Estimated by a model fitted to DFT

[surrogate r2SCAN+rVV10] I4/mcm Ir3Si(001) on P63/mmc Ta3AlC2(0001): work of interfacial separation = 6.8 J m⁻²
[surrogate r2SCAN+rVV10] BaAg2(112) [Imma]/Ni3S2(10-11) [R32] interface: work of interfacial separation = 1.5 J m⁻²
[surrogate r2SCAN+rVV10] I4/mmm In(110) on P21/m TiS3(001) (remark: this method failed a lab check: work of separation): work of interfacial separation = 0.4 J m⁻²
[surrogate r2SCAN+rVV10] TiAlN2(001) [P4/mmm] [rock salt (100)]/Ta2C(10-10) [P-3m1] interface: work of interfacial separation = 3.3 J m⁻²
[surrogate r2SCAN+rVV10] ZrPtGe(001) [Pnma]/Nd2O2Se(0001) [P-3m1] interface (remark: this method failed a lab check: work of separation): work of interfacial separation = 1.7 J m⁻²
[surrogate r2SCAN+rVV10] SiO2(001) [I-42d]/Cu3NbS4(100) [P-43m] interface: work of interfacial separation = 0.8 J m⁻²
[surrogate r2SCAN+rVV10] IrGe4(0001) [P3_121]/Er(0001) [P6_3/mmc] interface: work of interfacial separation = 3.7 J m⁻²
[surrogate r2SCAN+rVV10] RhSi(100) [P2_13]/ZnGa2S4(100) [I-4] interface (remark: this method failed a lab check: work of separation): work of interfacial separation = 0.7 J m⁻²
[surrogate r2SCAN+rVV10] RuSi(110) [P2_13]/AgCl(100) [Fm-3m] interface: work of interfacial separation = 1.2 J m⁻²
[surrogate r2SCAN+rVV10] P63/mmc TaS2(0001) on Pm-3m ScPd3(111): work of interfacial separation = 2.1 J m⁻²
[surrogate r2SCAN+rVV10] P4/nmm TmOI(001) on I4/m Ba2CaWO6(001): work of interfacial separation = 0.4 J m⁻²
[surrogate r2SCAN+rVV10] P63/mmc Os(0001) on I4/mmm Pt2Si(101): work of interfacial separation = 3.5 J m⁻²